Estimated by a model fitted to DFT

When CuGaSe₂(110) on top of PbSe(110) is calculated with ML-estimated r²SCAN+rVV10, the separation work is 0.4 J m-2.

We ran ML-estimated r²SCAN+rVV10 on Ba₂OTe(001) on top of CsF(110) and found that its separation work is 0.3 J m-2.

When Pm-3m Ti3InN(110) on I-42d ZnSnAs2(110) is calculated with ML-estimated r²SCAN+rVV10 (remark: this method failed a lab check: work of separation), the separation work is 3.1 J m-2.

When Fm-3m ThN(111) on P-3m1 PtSe2(0001) is calculated with ML-estimated r²SCAN+rVV10, the separation work is 3 J m-2.

We ran ML-estimated r²SCAN+rVV10 on Cmcm ZrSi2(001) on R-3c LaAlO3(11-20) (remark: this method failed a lab check: work of separation) and found that its separation work is 1.2 J m-2.

We ran ML-estimated r²SCAN+rVV10 on K₂SnCl₆(100) on top of OsAl₂(001) and found that its separation work is 0.4 J m-2.

We ran ML-estimated r²SCAN+rVV10 on Ta₃B₂(111) on top of Ag₂F(101̄0) and found that its separation work is 3.4 J m-2.

When SnSe(100) [Pnma] on top of Fe₃Al₂Si₃(001) is calculated with ML-estimated r²SCAN+rVV10, the separation work is 1.6 J m-2.

When RuAl(100) on top of AlB2-type YSi₂(101̄0) is calculated with ML-estimated r²SCAN+rVV10, the separation work is 5.5 J m-2.

When R-3m HgIn(10-14) on P42/nmc HfO2(101) is calculated with ML-estimated r²SCAN+rVV10 (remark: this method failed a lab check: work of separation), the separation work is 0.6 J m-2.

When La₄Ti₃O₁₂(101̄4) on top of Cu₃NbS₄(100) is calculated with ML-estimated r²SCAN+rVV10, the separation work is 0.9 J m-2.

When Cu3Au(111) on B-ended HfB2(0001) (aluminium diboride structure) is calculated with ML-estimated r²SCAN+rVV10 (remark: this method has passed no lab check, and failed one on pairs that react), the ideal work of separation (W_sep) is 3.6 J m-2.